Compound	Functional	Remark	Electron barrier [eV]
iridium (110)/ML MoSi$_{2}$N$_{4}$	ML-r2SCAN+rVV10 with HSE06 band edges	this method failed a lab check	0.28
titanium disulfide/ML MoSi$_{2}$N$_{4}$	ML-r2SCAN+rVV10 with HSE06 band edges	this method failed a lab check	1.94
Ta$_{2}$Se/ML hafnium diselenide	ML-r2SCAN+rVV10 with HSE06 band edges	this method failed a lab check	0.18
AuIn$_{2}$ (111)/ML antimony telluride	ML-r2SCAN+rVV10 with HSE06 band edges	this method failed a lab check	-0.23